Surrogate-model predictions

* silicon, In_Si with a neighbouring V_Si carrying total charge -2: ML-r2SCAN long-range migration barrier 2.02 eV